Machine-learning estimates, not calculations

| Formula | Functional | Remark | Result |
|---|---|---|---|
| cubic PrMg$_{2}$(110)/hexagonal MoTe$_{2}$(0001) stack | ML-predicted r2SCAN+rVV10 | this method failed a lab check: work of separation | ideal work of separation (W$_{sep}$) 1.1 J/m^2 |
| cubic CaF$_{2}$(110)/tetragonal ZnGeP$_{2}$(110) stack | ML-predicted r2SCAN+rVV10 | - | ideal work of separation (W$_{sep}$) 0.7 J/m^2 |
| Pm-3m PrCd(110) on P42/mnm Ti2N(111) | ML-predicted r2SCAN+rVV10 | - | ideal work of separation (W$_{sep}$) 2.6 J/m^2 |
| cubic Sc$_{3}$InN(110)/TiSi$_{2}$(111) [Fddd] stack | ML-predicted r2SCAN+rVV10 | - | ideal work of separation (W$_{sep}$) 2.2 J/m^2 |
| I4/m Ti4O5(100) on I41/amd ScVO4(100) | ML-predicted r2SCAN+rVV10 | this method failed a lab check: work of separation | ideal work of separation (W$_{sep}$) 2.1 J/m^2 |
| orthorhombic SrCO$_{3}$(100)/trigonal AlPO$_{4}$(0001) stack | ML-predicted r2SCAN+rVV10 | - | ideal work of separation (W$_{sep}$) 1.4 J/m^2 |
| orthorhombic GeAsSe(001)/cubic Y$_{2}$Ti$_{2}$O$_{7}$(100) stack | ML-predicted r2SCAN+rVV10 | - | ideal work of separation (W$_{sep}$) 0.3 J/m^2 |
| Im-3m Nb(100) on F-43m GaP(110) | ML-predicted r2SCAN+rVV10 | this method failed a lab check: work of separation | ideal work of separation (W$_{sep}$) 3.5 J/m^2 |
| Cmce Ga(100) on R-3c MgCO3(10-14) | ML-predicted r2SCAN+rVV10 | this method failed a lab check: work of separation | ideal work of separation (W$_{sep}$) 0.4 J/m^2 |
| cubic BaMoO$_{3}$(100)/cubic Co(100) stack | ML-predicted r2SCAN+rVV10 | - | ideal work of separation (W$_{sep}$) 2.8 J/m^2 |
| cubic LuIr$_{2}$(110)/cubic ErMg(110) stack | ML-predicted r2SCAN+rVV10 | - | ideal work of separation (W$_{sep}$) 4 J/m^2 |
| P63/mmc Dy(0001) on Cmcm CaSO4(100) | ML-predicted r2SCAN+rVV10 | this method failed a lab check: work of separation | ideal work of separation (W$_{sep}$) 1.2 J/m^2 |
| Cmc21 Rb2Se3(110) on R-3 YI3(0001) | ML-predicted r2SCAN+rVV10 | - | ideal work of separation (W$_{sep}$) 0.2 J/m^2 |
| cubic ZrMo$_{2}$(110)/tetragonal AgAlTe$_{2}$(110) stack | ML-predicted r2SCAN+rVV10 | this method failed a lab check: work of separation | ideal work of separation (W$_{sep}$) 2.4 J/m^2 |
| orthorhombic PtSi(101)/cubic PtSn$_{2}$(110) stack | ML-predicted r2SCAN+rVV10 | - | ideal work of separation (W$_{sep}$) 2 J/m^2 |
| TaN(10$\bar{1}$0) [P$\bar{6}$m2]/cubic PtIn$_{2}$(110) stack | ML-predicted r2SCAN+rVV10 | - | ideal work of separation (W$_{sep}$) 1.3 J/m^2 |
| hexagonal Nb$_{4}$AlC$_{3}$(0001)/cubic InP(110) stack | ML-predicted r2SCAN+rVV10 | this method failed a lab check: work of separation | ideal work of separation (W$_{sep}$) 2.8 J/m^2 |
| TaN(10$\bar{1}$0) [P$\bar{6}$2m]/cubic SrTl(111) stack | ML-predicted r2SCAN+rVV10 | - | ideal work of separation (W$_{sep}$) 2.8 J/m^2 |
| I4/mcm Hf2Ge(112) on Im-3m Ta(110) | ML-predicted r2SCAN+rVV10 | - | ideal work of separation (W$_{sep}$) 3.9 J/m^2 |
| cubic Na$_{3}$OCl(100)/orthorhombic Pb$_{3}$O$_{4}$(100) stack | ML-predicted r2SCAN+rVV10 | - | ideal work of separation (W$_{sep}$) 0.9 J/m^2 |
| cubic AgBr(110)/cubic ZrOS(110) stack | ML-predicted r2SCAN+rVV10 | - | ideal work of separation (W$_{sep}$) 0.9 J/m^2 |
| cubic Bi$_{2}$Ir$_{2}$O$_{7}$(110)/hexagonal Ti$_{5}$Si$_{3}$(10$\bar{1}$0) stack | ML-predicted r2SCAN+rVV10 | - | ideal work of separation (W$_{sep}$) 5.4 J/m^2 |
| Fm-3m VN(100) on Pbam Ru5Si3(010) | ML-predicted r2SCAN+rVV10 | - | ideal work of separation (W$_{sep}$) 2 J/m^2 |
| hexagonal CuI(10$\bar{1}$0)/hexagonal InN(0001)A stack | ML-predicted r2SCAN+rVV10 | - | ideal work of separation (W$_{sep}$) 0.9 J/m^2 |
| monoclinic Cu$_{2}$SiSe$_{3}$(010)/monoclinic Cu$_{2}$GeS$_{3}$(010) stack | ML-predicted r2SCAN+rVV10 | - | ideal work of separation (W$_{sep}$) 1.1 J/m^2 |
| Pm-3m HoRh(100) on I-42d CaGeN2(001) | ML-predicted r2SCAN+rVV10 | this method failed a lab check: work of separation | ideal work of separation (W$_{sep}$) 2.7 J/m^2 |
| cubic HoTl(110)/cubic BN(110) stack | ML-predicted r2SCAN+rVV10 | this method failed a lab check: work of separation | ideal work of separation (W$_{sep}$) 1.6 J/m^2 |
| cubic Mo(110)/tetragonal FePt(001) stack | ML-predicted r2SCAN+rVV10 | - | ideal work of separation (W$_{sep}$) 5.4 J/m^2 |
| Pm-3m CsAu(110) on Fm-3m ZrO2(110) | ML-predicted r2SCAN+rVV10 | - | ideal work of separation (W$_{sep}$) 0.6 J/m^2 |
| orthorhombic NiSi(001)/monoclinic GdTaO$_{4}$(001) stack | ML-predicted r2SCAN+rVV10 | this method failed a lab check: work of separation | ideal work of separation (W$_{sep}$) 1.5 J/m^2 |
| tetragonal Sr$_{2}$Nb$_{5}$O$_{9}$(001)/tetragonal PbClF(001) stack | ML-predicted r2SCAN+rVV10 | this method failed a lab check: work of separation | ideal work of separation (W$_{sep}$) 1 J/m^2 |
| In(101) on ilmenite-structured MgTiO$_{3}$(10$\bar{1}$4) | ML-predicted r2SCAN+rVV10 | this method failed a lab check: a work of adhesion's change between two substrates | separation work 0.5 J/m^2 |